Estimates, from a fitted model

Exercise 4. Use the fact that the ML-estimated E_g of DyZrVO₆ is 3.21 electron volts.

Exercise 4. Use the fact that the ML-estimated E_g of TbAgTe₂ is 0.41 electron volts.

Exercise 4. Use the fact that the ML-estimated E_g of Sr₂CrPtO₆ is 0.51 electron volts.

Exercise 4. Use the fact that the ML-estimated E_g of ZrH2Al2O6 is 6.12 electron volts.

Exercise 4. Use the fact that the ML-estimated E_g of Gd1.36Sc0.64Se3 is 0.92 electron volts.

Exercise 4. Use the fact that the ML-estimated E_g of Mn₃I₇ is 3.61 electron volts.

Exercise 4. Use the fact that the ML-estimated E_g of Be₀.₀₃In₀.₉₇Te₀.₁As₀.₉ is 0.37 electron volts.

Exercise 4. Use the fact that the ML-estimated E_g of LaBiTeO₆ is 2.93 electron volts.